Predictions of a model fitted to DFT for real and hypothetical materials (not first-principles results):

Calculations on Ca4Mg3ZrCr3Ag [P3m1] with ML-r2SCAN meta-GGA yield an absorptive part ε_2 of the complex permittivity for 633 nm light of 13.3. Calculations on Ca6Zn4Hg5O10F10 [P-1] with ML-r2SCAN meta-GGA yield an E_coh of 4.06 eV atom⁻¹. Calculations on Pd3B [Imm2] with ML-r2SCAN meta-GGA yield an E_coh of 4.83 eV atom⁻¹. With ML-r2SCAN meta-GGA, we obtain for a (20-3) slab of Au3Ca3In [C2/m, no. 12] a direction-averaged surface stress (tensile positive) of 0.52 N/m.